Estimates for ideal, clean interfaces

[ML-predicted r2SCAN+rVV10] film of hexagonal Ti (0001) on monoclinic LuNbO₄ (110) (remark: this method failed a lab check: work of separation): ideal work of separation (W_sep) = 2.17 J/m²
[ML-predicted r2SCAN+rVV10] film of hexagonal Cr₂AlC (0001) on wurtzite-derived Mg₂PN₃ (100) (remark: this method failed a lab check: work of separation): ideal work of separation (W_sep) = 1.65 J/m²
[ML-predicted r2SCAN+rVV10] film of cubic CuBr (110) on rhombohedral BiAlO₃ (11-20): ideal work of separation (W_sep) = 0.77 J/m²
[ML-predicted r2SCAN+rVV10] film of monoclinic NiPS₃ (001) on rhombohedral La₂GeI₂ (0001): ideal work of separation (W_sep) = 0.22 J/m²
[ML-predicted r2SCAN+rVV10] film of monoclinic Ba₂ZnO₃ (010) on tetragonal GeO₂ (110): ideal work of separation (W_sep) = 0.8 J/m²
[ML-predicted r2SCAN+rVV10] Mg(0001) on WC-ended W2C(110) (ζ-Fe2N structure) (remark: this method has passed no lab check, and failed one on pairs that react): separation work = 2.83 J/m²
[ML-predicted r2SCAN+rVV10] film of anti-ThCr2Si2-type Gd₂BiO₂ (101) on hexagonal Tc (10-10): ideal work of separation (W_sep) = 2.27 J/m²
[ML-predicted r2SCAN+rVV10] Fm-3m HoAs(100) on F-43m CdS(110) (remark: this method failed a lab check: work of separation): ideal work of separation (W_sep) = 0.97 J/m²